Estimated by a model fitted to DFT

## rutile GeO2, nearest-neighbor pair of an O interstitial and an extra, interstitial K atom
surrogate HSE06 results
remark: shallow levels aren't counted
energy of the +1/-1 transition above the valence band top: 2.53 eV

## monoclinic ZrO2 [P21/c], I on O's site next to Mg on Zr's site
surrogate HSE06 results
charge-neutral pair binding energy: 5.08 eV

## rutile SnO2, Fe_Sn substitutional defect directly beside Si substituting for Sn
ML-predicted HSE06 results
binding energy (positive if they attract) (Fe_Sn(+1) + Si_Sn(0) → Fe_Sn–Si_Sn(+1)): 0.31 eV

## rock-salt MgO, Ba_Mg-C_Mg pair
ML-estimated HSE06 results
binding energy, neutral complex from neutral partners: 0.89 eV

## orthorhombic YF3, As on the F site paired with a F vacancy in the -1 charge state
ML-predicted r2SCAN results
migration enthalpy: 1.66 eV

## wurtzite GaN, nearest-neighbor pair of a Mn_i interstitial and a hydrogen interstitial
estimated HSE06 results
binding energy (attraction positive) for H_i(+1) + Mn_i(+1) → H_i–Mn_i(+2): 0.27 eV

## InGaZnO4 [P2/m], substitutional Y on the Ga sublattice beside a Si_Ga substitution, an ordered alloy
ML-predicted HSE06 results
binding energy of the pair in charge state +1: 0.18 eV

## monoclinic HfO2, vacant Hf site beside N on the O site
ML-HSE06 results
remark: shallow levels aren't counted
E(-3/-5) − E_VBM: 3.26 eV

## bulk 2H-WS2, Si_i in the 0 charge state
ML-HSE06 results
migration enthalpy: 0.91 eV

## Al2O3 [R-3c], interstitial Cu diffusion, corundum, charge 0
surrogate r2SCAN results
migration enthalpy: 1.59 eV

## Y2O3, Se in interstitial configuration with charge +2, bixbyite
ML-r2SCAN results
rate-limiting migration barrier: 1.53 eV

## α-quartz SiO2, extra, interstitial hydrogen atom paired with an extra, interstitial nitrogen atom
surrogate HSE06 results
complex binding energy with E_F at the valence band's top: -1.58 eV